Surrogate-model predictions

Q: What does ML-estimated DFT-r2SCAN give for Ca migration by the vacancy mechanism in SiC (P63mc) (4H, on Si's site, paired with a vacancy of Si, charge +2)?
A: The migration barrier is 4.6 eV.